Output of a DFT surrogate (not first-principles results)

amorphous Ta77Bi11Ge12 oxide by ML-r2SCAN with HSE06's shift (remark: a learned potential made the glass; this method failed a lab check) => predicted Eg (Tauc) 4.6 eV
Sr₂Fe₃Sb(PO₄)₆ in R3 by ML-r2SCAN+U (remark: without LO-TO splitting) => highest-frequency Γ mode without LO–TO splitting 1223 cm-1
amorphous Ni61Hf33Ga6 by ML-r2SCAN (remark: a learned potential made the glass) => formation energy per atom (E_form) -0.4 eV per atom
non-crystalline 50ZrO₂-25HfO₂-25SiO₂ (mol%) by ML-r2SCAN (remark: a learned potential made the glass) => ε(0) 16
TlCd2SbO6 in R3 by ML-r2SCAN => electron effective mass m* 0.17 m_0
DyCd₂ in P6/mmm, Dyᵢ migration, path: the easiest by ML-r2SCAN on a learned potential's paths => E_mig 0.6 eV
arsenic pentasulfide in P1̄ by ML-r2SCAN => shear modulus of elasticity 4.3 GPa
amorphous Al62La31Ba7 oxynitride with 95% N by ML-r2SCAN with HSE06's shift (remark: a learned potential made the glass; this method failed a lab check) => predicted Eg (Tauc) 3.1 eV
LaIrAl₄ in Pmma, V_Ir⁰, under iridium-rich conditions by ML-r2SCAN => E_f 3.8 eV
Sb(0001)/SrMoO₃(110) interface by ML-r2SCAN+rVV10 (remark: this method failed a lab check) => work of separation W_sep 0.7 J/m2
Cu₂MgSiSe₂S₂ in Fmm2, Cd_Mg by ML-HSE06 (remark: further charges may be stable) => ε(0/-) − Ev 2.4 eV
non-crystalline 30.1P₂O₅-16.9In₂O₃-29.4HfO₂-23.5ZnO (mol%) by ML-r2SCAN (remark: a learned potential made the glass) => ε(0) 10